Surrogate-model predictions

{"formula": "Fd-3m MgCu2(100) on P4/mmm CoPt(100)", "xc": "ML-r2SCAN+rVV10", "work of separation W_sep [J/m2]": 3.49}
{"formula": "I4/mcm Ta2Ni(101) on Pm-3n V3Sn(100)", "xc": "ML-r2SCAN+rVV10", "work of separation W_sep [J/m2]": 4.81}
{"formula": "cubic InAs(100) grown on orthorhombic TcP₃(100)", "xc": "ML-r2SCAN+rVV10", "work of separation W_sep [J/m2]": 1.42}
{"formula": "rhombohedral BiFeO₃(112̄0) grown on cubic LiBr(110)", "xc": "ML-r2SCAN+rVV10", "work of separation W_sep [J/m2]": 1.05}
{"formula": "I41md NbP(103) on Immm LiC(101)", "xc": "ML-r2SCAN+rVV10", "remark": "this method failed a lab check: work of separation", "work of separation W_sep [J/m2]": 0.78}
{"formula": "cubic PrHg(110) grown on cubic Co₂FeAl(111)", "xc": "ML-r2SCAN+rVV10", "work of separation W_sep [J/m2]": 3.06}
{"formula": "Sr(001) on SrO(001) (rock salt structure)", "xc": "ML-r2SCAN+rVV10", "remark": "this method failed a lab check: a work of adhesion's change between two substrates", "work of separation W_sep [J/m2]": 0.56}
{"formula": "tetragonal TiSb₂(112) grown on cubic BP(111)A", "xc": "ML-r2SCAN+rVV10", "remark": "this method failed a lab check: work of separation", "work of separation W_sep [J/m2]": 1.78}
{"formula": "I4/mcm Nb5Si3(110) on P63/m Nb3Se4(10-10)", "xc": "ML-r2SCAN+rVV10", "work of separation W_sep [J/m2]": 1.92}
{"formula": "cubic PdAs₂(110) grown on tetragonal BaTiO₃(210)", "xc": "ML-r2SCAN+rVV10", "remark": "this method failed a lab check: work of separation", "work of separation W_sep [J/m2]": 0.9}
{"formula": "cubic La(111) grown on monoclinic In₂Ge₂O₇(010)", "xc": "ML-r2SCAN+rVV10", "remark": "this method failed a lab check: work of separation", "work of separation W_sep [J/m2]": 3.32}
{"formula": "tetragonal Nb₃B₂(100) grown on cubic YZn(100)", "xc": "ML-r2SCAN+rVV10", "work of separation W_sep [J/m2]": 3.29}
{"formula": "La(001) on B-terminated MgB₂(0001) (aluminium diboride type)", "xc": "ML-r2SCAN+rVV10", "remark": "this method has passed no lab check, and failed one on pairs that react", "work of separation W_sep [J/m2]": 4.25}
{"formula": "tetragonal Mo₅Si₃(110) grown on tetragonal WSi₂(001)", "xc": "ML-r2SCAN+rVV10", "work of separation W_sep [J/m2]": 3.82}
{"formula": "trigonal PtSe₂(0001) grown on orthorhombic CuSe₂(001)", "xc": "ML-r2SCAN+rVV10", "work of separation W_sep [J/m2]": 0.35}
{"formula": "hexagonal Sm(0001) grown on monoclinic PbTi₃O₇(001)", "xc": "ML-r2SCAN+rVV10", "remark": "this method failed a lab check: work of separation", "work of separation W_sep [J/m2]": 2.97}
{"formula": "tetragonal CrO₂(110) grown on tetragonal VNi₃(101)", "xc": "ML-r2SCAN+rVV10", "work of separation W_sep [J/m2]": 3.98}
{"formula": "cubic Pd(110) grown on cubic Rb₂Se(110)", "xc": "ML-r2SCAN+rVV10", "remark": "this method failed a lab check: work of separation", "work of separation W_sep [J/m2]": 1.27}
{"formula": "cubic CdS(100) grown on cubic VFeSb(110)", "xc": "ML-r2SCAN+rVV10", "work of separation W_sep [J/m2]": 2.16}
{"formula": "orthorhombic Ag₃Sn(001) grown on tetragonal KAlF₄(102)", "xc": "ML-r2SCAN+rVV10", "remark": "this method failed a lab check: work of separation", "work of separation W_sep [J/m2]": 0.26}
{"formula": "Im-3m W(110) on Fm-3m NdSe(100)", "xc": "ML-r2SCAN+rVV10", "work of separation W_sep [J/m2]": 2.16}
{"formula": "La(001) on Al₂SiO₅(001) (andalusite type)", "xc": "ML-r2SCAN+rVV10", "remark": "this method failed a lab check: a work of adhesion's change between two substrates", "work of separation W_sep [J/m2]": 1.84}
{"formula": "tetragonal Ti₄O₅(101) grown on monoclinic Ta₂Se₃(101̄)", "xc": "ML-r2SCAN+rVV10", "work of separation W_sep [J/m2]": 1.76}
{"formula": "hexagonal Ti₅Si₃(101̄1) grown on orthorhombic Pd₃Te₂(010)", "xc": "ML-r2SCAN+rVV10", "work of separation W_sep [J/m2]": 3.47}